Predictions of a model fitted to DFT for possibly hypothetical materials (not calculations)

Formula; Space group; System; Functional; Remark; (-1/0) defect level above the top of the valence band [eV]
As1 Ge2 P3 Zn2; C2, no. 5; Li replacing Zn; ML-r2SCAN with HSE06 band edges; further charges may be stable; 0.01
S4 Ta1; C2/c, no. 15; N replacing S; ML-DD-RSH-CAM; further charges may be stable; 0.95
N3 Y1 Zn3; P63/mmc, no. 194; Li replacing Zn; ML-r2SCAN with HSE06 band edges; further charges may be stable; 0.00
SiSeS; P21/c; Al on Si's site; ML-DD-RSH-CAM; further charges may be stable; 1.12
pyrope (Mg3Al2Si3O12); -; Pd replacing Si; ML-r2SCAN with HSE06 band edges; further charges may be stable; 3.71
Zn6Cd3Ag3PSe13; Fd-3; Ag vacancy; ML-HSE; further charges may be stable; 0.05
PtSi3P2; P1; Se on P's site; ML-r2SCAN with HSE06 band edges; further charges may be stable; 1.13
O5 Pd1 Sr4; I4/m, no. 87; Sr self-interstitial; ML-r2SCAN with HSE06 band edges; further charges may be stable; 2.14
Be1 Li1 Sb1; F-43m, no. 216; Be on the Sb site; ML-HSE; further charges may be stable; 0.15
double perovskite La2MgZrO6; -; N replacing O; ML-HSE; further charges may be stable; 2.10
barium arsenide (Ba3As2); P-3m1, no. 164; K replacing Ba; ML-HSE; further charges may be stable; 0.02
In7 Te10; R32, no. 155; Te vacancy; ML-r2SCAN+rVV10 with HSE06 band edges; further charges may be stable; 1.16
BPS4; I222; Be on B's site; ML-DD-RSH-CAM; further charges may be stable; 1.08
germanium dioxide (GeO2); P42/mnm, no. 136; Ga replacing Ge; ML-HSE; further charges may be stable; 0.29
Be4 Cu1 Ge1 In1; I-4, no. 82; Nb replacing Cu; ML-r2SCAN with HSE06 band edges; further charges may be stable; 0.74
cobalt(III) oxide (Co2O3); Pccn, no. 56; Eu replacing Co; ML-r2SCAN with HSE06 band edges; further charges may be stable; 2.86
Hg1 Mg2 S1 Te2; Cmc21, no. 36; Te vacancy; ML-HSE; further charges may be stable; 1.98
Al2 Ca2 Hf2 O9; Pbcn, no. 60; N replacing O; ML-DD-RSH-CAM; further charges may be stable; 3.84
Al2 Ga1 Sb3; Cc, no. 9; Mg replacing Al; ML-r2SCAN+rVV10 with HSE06 band edges; further charges may be stable; 0.01
Cs2NaScF6; Fm-3m; Se on F's site; ML-HSE; further charges may be stable; 5.20
ZnSnN2; I-42d; Si on N's site; ML-r2SCAN with HSE06 band edges; further charges may be stable; 1.26
As2 Ba5 O2; C2/m, no. 12; N replacing O; ML-HSE; further charges may be stable; 0.68
Ag2 Al1 In1 Te4; Pmn21, no. 31; Te self-interstitial; ML-r2SCAN+rVV10 with HSE06 band edges; further charges may be stable; 1.10
aktashite (Cu6Hg3As4S12); -; Li replacing Hg; ML-HSE; further charges may be stable; 0.05
Cu1 N3 Zr2; Pnma, no. 62; Cu self-interstitial; ML-HSE; further charges may be stable; 1.63
Li2 P2 S6; C2/m, no. 12; S vacancy; ML-r2SCAN+rVV10 with HSE06 band edges; further charges may be stable; 2.62
Lu2 O7 Pr2 Sr1; P21, no. 4; La replacing Pr; ML-r2SCAN with HSE06 band edges; "further charges may be stable; 4f levels left out"; 5.14
Ba2 Bi1 O5 Sc1; Cmc21, no. 36; O self-interstitial; ML-HSE; further charges may be stable; 1.25
Ba1 Hf1 O9 Si3; P-6c2, no. 188; K replacing Ba; ML-DD-RSH-CAM; further charges may be stable; 2.25
Ba3 Ca2 N6 Si2; C2/c, no. 15; Nd replacing Ca; ML-HSE; "further charges may be stable; 4f levels left out"; 2.74
tin(II) monofluorophosphate (SnPO3F); P21/c, no. 14; Al replacing Sn; ML-r2SCAN+rVV10 with HSE06 band edges; further charges may be stable; 3.10
Ag1 F1 Po1 Sr1; P4/nmm, no. 129; F vacancy; ML-DD-RSH-CAM; further charges may be stable; 2.10